Surrogate-model predictions

Calculations on a film of Pnma Cr3C2(001) on Fm-3m CoSi2(110) with ML-estimated r2SCAN+rVV10 yield a work of separation per unit area of 4.29 J/m2.
Calculations on a film of P-3m1 BaMg2Sb2(0001) on R3m Sb2TeSe2(0001) with ML-estimated r2SCAN+rVV10 yield a work of separation per unit area of 0.38 J/m2.
Calculations on a film of Pnnm NiSb2(101) on P-3m1 TiSe2(0001) with ML-estimated r2SCAN+rVV10 yield a work of separation per unit area of 0.43 J/m2.
Calculations on Cmcm ZrSi2(021) on I4/mmm Pt2Si(112) with ML-estimated r2SCAN+rVV10 yield a work of separation per unit area of 2.86 J/m2.
With ML-estimated r2SCAN+rVV10, we obtain for a film of P6_3/mmc Lu(10-11) on P4/mbm Hf3Si2(100) a work of separation per unit area of 3.3 J/m2.
With ML-estimated r2SCAN+rVV10, we obtain for a film of Fm-3m Ca(111) on Pm-3m Ti3AlN(100) a work of separation per unit area of 1.52 J/m2.
With ML-estimated r2SCAN+rVV10, we obtain for the N-terminated TaN(10−12) (tungsten carbide structure)–Os(0001) interface (remark: this method has passed no lab check, and failed one on pairs that react) an interface separation energy of 3.13 J/m2.
Calculations on a film of P6/mmm BaAg5(0001) on P6/mmm ThNi2(10-11) with ML-estimated r2SCAN+rVV10 yield a work of separation per unit area of 2.08 J/m2.